Estimates, from a fitted model

Er2B4C, ML-estimated average volume per atom: 10.9 Å³ per atom (RT)

The ML-estimated volume per atom of Ag3Gd2KSe5 is 25.5 Å³ (room temperature).

CAg, ML-estimated volume per atom: 14.83 Å³ (RT)

This thesis concerns monoclinic Ca5P4H10O20 (C2/c, monoclinic), which has an ML-estimated volume per atom of 10.35 Å³.